{"compound": "F-43m CdSe(100) on I4mm Pb2ZrTiO6(100) [perovskite (110)]", "method": "ML-r2SCAN+rVV10", "interface dipole potential step ΔV [eV]": 0.2}
{"compound": "Cu3MnY4", "space_group": "P4/mmm, No. 123", "method": "ML-r2SCAN", "reflectivity (550 nm) [%]": 40}